Values estimated by a neural network for known or invented materials.

We ran ML-r2SCAN with HSE06 band edges on the H interstitial in Ca7TiN6 (space group Ibam, No. 72) (at the chemical potential limit most favorable to the defect) (remark: further charges may be stable) and found that its formation energy at the VBM for charge state +1 is -0.98 eV.